{"compound": "triclinic Ca5Ge3O11", "space_group": "P-1", "system": "substitutional lithium impurity at the calcium site (Li_Ca)", "method": "ML-r²SCAN with HSE06 band edges", "remark": "further charges may be stable", "acceptor ionization energy (-/0) [eV]": 1.45}
{"compound": "hexagonal CdTe", "space_group": "P63mc", "system": "missing cadmium atom (V_Cd)", "method": "ML-r²SCAN+rVV10 with HSE06 band edges", "remark": "further charges may be stable", "acceptor ionization energy (-/0) [eV]": 0.40}
{"compound": "rhombohedral CsS", "space_group": "R-3m", "system": "substitutional oxygen impurity at the sulfur site (O_S)", "method": "ML-r²SCAN+rVV10 with HSE06 band edges", "remark": "further charges may be stable", "acceptor ionization energy (-/0) [eV]": 2.43}
{"compound": "Ca2Ge", "space_group": "Pnma", "system": "Li on Ca's site", "method": "ML-r²SCAN with HSE06 band edges", "remark": "further charges may be stable", "acceptor ionization energy (-/0) [eV]": 0.00}
{"compound": "W2SeS3", "space_group": "Pm", "system": "Ni on W's site", "method": "ML-DD-RSH-CAM", "remark": "further charges may be stable", "acceptor ionization energy (-/0) [eV]": 0.56}
{"compound": "monoclinic NbInO4", "system": "substitutional chromium impurity at the niobium site (Cr_Nb)", "method": "ML-r²SCAN with HSE06 band edges", "remark": "further charges may be stable", "acceptor ionization energy (-/0) [eV]": 2.40}
{"compound": "rhombohedral SrMgSi2O6", "space_group": "R-3", "system": "substitutional nitrogen impurity at the oxygen site (N_O)", "method": "ML-r²SCAN with HSE06 band edges", "remark": "further charges may be stable", "acceptor ionization energy (-/0) [eV]": 2.94}
{"compound": "tetragonal Hf3Ba4O10", "space_group": "I4/mmm", "system": "substitutional lithium impurity at the oxygen site (Li_O)", "method": "ML-r²SCAN with HSE06 band edges", "remark": "further charges may be stable", "acceptor ionization energy (-/0) [eV]": 4.79}
{"compound": "cubic ScKCs2F6", "space_group": "Fm-3m", "system": "fluorine self-interstitial (F_i)", "method": "ML-hybrid DFT (HSE06)", "remark": "further charges may be stable", "acceptor ionization energy (-/0) [eV]": 2.57}
{"compound": "BaMg2As2", "space_group": "P-3m1", "system": "interstitial As", "method": "ML-hybrid DFT (HSE06)", "remark": "further charges may be stable", "acceptor ionization energy (-/0) [eV]": 1.16}
{"compound": "monoclinic Ge2As2S7", "space_group": "P21/c", "system": "substitutional aluminum impurity at the germanium site (Al_Ge)", "method": "ML-r²SCAN+rVV10 with HSE06 band edges", "remark": "further charges may be stable", "acceptor ionization energy (-/0) [eV]": 0.83}
{"compound": "Ag2MgSnSeS3", "space_group": "Cm", "system": "Nb on S's site", "method": "ML-hybrid DFT (HSE06)", "remark": "further charges may be stable", "acceptor ionization energy (-/0) [eV]": 1.39}
{"compound": "Ga2O3", "space_group": "Pbcn", "system": "Zn on Ga's site", "method": "ML-r²SCAN with HSE06 band edges", "remark": "further charges may be stable", "acceptor ionization energy (-/0) [eV]": 1.39}
{"compound": "cubic MnTe", "space_group": "F-43m", "system": "substitutional nitrogen impurity at the tellurium site (N_Te)", "method": "ML-r²SCAN+rVV10 with HSE06 band edges", "remark": "further charges may be stable", "acceptor ionization energy (-/0) [eV]": 0.31}
{"compound": "Ba2GaAlTe5", "space_group": "Cmc21", "system": "Al vacancy", "method": "ML-hybrid DFT (HSE06)", "remark": "further charges may be stable", "acceptor ionization energy (-/0) [eV]": 0.47}
{"compound": "CdZnSi2P4", "space_group": "I-4", "system": "Li on Zn's site", "method": "ML-r²SCAN with HSE06 band edges", "remark": "further charges may be stable", "acceptor ionization energy (-/0) [eV]": 0.05}